Properties predicted by machine learning for possibly hypothetical materials (not first-principles results).

| formula | symmetry | method | polaron binding energy E_pol (electron) [meV] |
|---|---|---|---|
| tetragonal BaGaInTe4 | P4/nbm, no. 125 | ML-r2SCAN+rVV10 and r2SCAN | 10 |
| tetragonal Ag2NiF4 | I4/mmm, no. 139 | ML-r2SCAN | 120 |